formula; symmetry; theory; formation energy with spin-orbit coupling [eV/atom]
AgTlFe2Te4; I-42m; ML-r²SCAN+rVV10; -0.07